Note: every value here is a machine-learned estimate of the named method's result; none was calculated or measured. Some random noise has been added.

In ML-HSE06, the neutral binding energy (referenced to the two isolated neutral defects, positive if pairing is favoured) associated with a defect pair in SiGe (F-43m) with Li at a site normally held by Ge next to the Ge vacancy is 2.4 eV.
ML-HSE06 puts the binding energy (energy released when two neutral defects form a neutral pair) for one Cd atom in place of a host Ge atom directly beside Re on a host lattice site in germanium at about -0.08 eV.
The short answer is that the ML-HSE06 trap binding energy (last interstitial only, all species neutral, positive if trapped) for Cl at an interstitial site added to a single SiV defect in Ge is 3.2 eV.
We consider Mg occupying one Ge site and one F atom in an interstitial position in adjacent positions in the Ge lattice (remark: all defects neutral), for which the ML-HSE06 binding energy is 1.8 eV.
The cluster binding energy (isolated neutral vacancy and dopants minus the neutral cluster) that ML-HSE06 assigns to a dopant-vacancy complex of composition Zn3PV in germanium is 4.7 eV.
For Y at a site normally held by Ge as a nearest neighbour of the B interstitial in germanium, the association energy (energy released on pairing, with all species neutral) expected from ML-HSE06 is 3.3 eV.
The ML-HSE06 functional places the incremental binding energy (separate cluster and interstitial minus the combined complex, all neutral) for an interstitial Ti atom trapped by a monovacancy with four Be substituted in its first shell in Si at 2.1 eV.
With exchange and correlation described by ML-HSE06, the neutral binding energy (referenced to the two isolated neutral defects, positive if pairing is favoured) for the nearest-neighbour configuration of In substituting for Ge and Ni at a site normally held by Ge in SiGe, ordered as zinc blende (the real alloy is random) is about 0.31 eV.
When one Y atom in place of a host Si atom with Au on a host lattice site as its nearest neighbour in silicon is treated with ML-HSE06, the pair binding energy (energy of the isolated neutral defects minus that of the neutral pair) is about 1.7 eV.
